# A fitted model's guesses for real and hypothetical materials (not first-principles results)

When NaBiWMoO$_8$ (I$\bar{4}$) is calculated with ML-r2SCAN meta-GGA, the optical dielectric constant is 4.64. When LaScPt$_2$ (R$\bar{3}$m) is calculated with ML-r2SCAN meta-GGA, the ω$_p$ is 4.15 eV. We ran ML-r2SCAN meta-GGA on molybdenum containing dissolved zirconium at 900 kelvin and found that its Gibbs free energy of grain boundary segregation is -0.58 eV. We ran ML-r2SCAN+rVV10 on melt-quenched amorphous Ti$_{0.88}$Si$_{0.08}$Nb$_{0.04}$O$_{2.02}$ (remark: a learned potential made the glass) and found that its mass density (ρ) is 3.80 g/cm³. We ran ML-r2SCAN with HSE06 band edges on N$_\text{S}$ in GaSCN (P6$_3$mc) (remark: further charges may be stable) and found that its charge-state transition level (-/0) referenced to the VBM is 1.01 eV. We ran ML-r2SCAN meta-GGA on Cs$_3$TiBr$_7$ (Cm) and found that its electron effective mass m* is 6.7 m0. When CoNaO₄Si (P2₁/m) (temperature: 300) is calculated with ML-r2SCAN meta-GGA, the lattice contribution to the thermal conductivity at 300 K (directional average, single isotope per element, r2SCAN + BTE) is 14.3 W/m-K. When CaWO$_4$ (P2$_1$/c) is calculated with ML-r2SCAN meta-GGA, the predicted band gap is 3.11 eV. We ran ML-r2SCAN, from the Fermi surface on Li$_2$Ti$_3$S$_6$ (C2/m) and found that its mean plasma frequency is 2.57 eV. We ran ML-r2SCAN meta-GGA on MgTiPt2 (P4/mmm) and found that its ω$_p$ is 5.12 eV. When amorphous Ba52Zr36Si12 oxide is calculated with ML-r2SCAN+rVV10 (remark: a learned potential made the glass), the mass density (ρ) is 5.06 g/cm³. When scheelite-type NaBiW$_2$O$_8$ (I$\bar{4}$) is calculated with ML-r2SCAN meta-GGA, the optical dielectric constant is 4.51. We ran ML-r2SCAN+rVV10 on the Na$_2$O (111) (antifluorite type)–Sb (0001) interface (remark: this method failed a lab check) and found that its interfacial work of separation is 0.32 J/m^2. We ran ML-r2SCAN meta-GGA on Ru2AlB2 (Cmmm) and found that its ω$_p$ is 4.78 eV. When KScGeBr6 (P312) is calculated with ML-r2SCAN+rVV10, the effective mass (holes) is 9.1 m0. We ran ML-r2SCAN meta-GGA on ordered Ba$_{0.5}$Sr$_{0.5}$HgO$_2$ (P4/mnc) and found that its optical dielectric constant calculated with r2SCAN is 4.37. We ran ML-r2SCAN+rVV10 with HSE06 band edges on Ca$_\text{Ag}$ in ordered AgGa$_{0.5}$Al$_{0.5}$Te$_2$ (I$\bar{4}$) (remark: further charges may be stable) and found that its charge-state transition level (0/+) referenced to the VBM is 1.59 eV. We ran ML-r2SCAN+rVV10 on Cs$_3$U$_3$Mn$_2$AuSe$_9$ (Pnma) (300 K) and found that its isotope-pure lattice thermal conductivity (LTC) is 0.64 W/m-K. When the (111) surface of Ca23Ge4TeO32 (Amm2) is calculated with ML-r2SCAN meta-GGA, the valence band maximum below the vacuum level is 3.39 eV. We ran ML-r2SCAN with HSE06 band edges on Nb$_\text{Hf}$ in MgHfN$_2$ (I$\bar{4}$2d) (remark: further charges may be stable) and found that its charge-state transition level (-/0) referenced to the VBM is 3.52 eV. We ran ML-r2SCAN+rVV10 on melt-quenched amorphous Nb$_{0.33}$Te$_{0.29}$Ge$_{0.23}$Ti$_{0.15}$O$_{2.17}$ (remark: a learned potential made the glass) and found that its elastic modulus is 64 GPa. We ran ML-r2SCAN meta-GGA on AgGa5S8 (F-43m) and found that its predicted band gap is 0.35 eV. We ran ML-r2SCAN meta-GGA on the (100) surface of Zr5Ge4 (Pnma) and found that its vacuum work function is 3.65 eV. We ran ML-r2SCAN meta-GGA on Ca$_4$Co$_3$Si$_7$Ni$_5$ (R$\bar{3}$) and found that its ω$_p$ is 2.84 eV.